# A fitted model's guesses

ML-r²SCAN+rVV10 predicts that SrIrSb (space group Pnma) has a plasma frequency ω$_p$ of 3.32 eV.

ML-r2SCAN meta-GGA predicts that Y$_2$VCuC (space group Fmmm) has a plasma frequency ω$_p$ of 2.29 eV.

ML-r2SCAN meta-GGA predicts that Rh2FePd3 (space group P63/mmc) has a plasma frequency ω$_p$ of 4.37 eV.

ML-r2SCAN meta-GGA predicts that Co$_6$SnGe (space group P4/mmm) has a Drude plasma frequency calculated with r2SCAN of 5.41 eV.

ML-r2SCAN meta-GGA gives Ti$_3$Cr$_3$Si$_5$ (space group C2/m) a plasma frequency ω$_p$ of 1.60 eV.

ML-r2SCAN meta-GGA gives La3GaSi (space group P21/m) a plasma frequency ω$_p$ of 1.78 eV.

ML-r2SCAN meta-GGA gives Ba$_3$Rh$_8$Ni (space group R3m) a plasma frequency ω$_p$ of 3.28 eV.

ML-r2SCAN meta-GGA predicts that SrCaCd$_4$ (space group P6/mmm) has a plasma frequency ω$_p$ of 5.00 eV.

ML-r2SCAN meta-GGA predicts that Ta$_3$Zn$_3$C (space group Fd$\bar{3}$m) has a plasma frequency ω$_p$ of 2.16 eV.

ML-r2SCAN meta-GGA gives Zr$_6$Co$_2$Zn (space group Immm) a plasma frequency ω$_p$ of 1.80 eV.

ML-r²SCAN, from the Fermi surface gives V$_2$Co$_3$Si$_6$ (space group P$\bar{3}$m1) an average unscreened plasma frequency of 2.83 eV.

ML-r2SCAN meta-GGA gives V$_5$MoSb$_2$ (space group P$\bar{4}$m2) a plasma frequency ω$_p$ of 2.62 eV.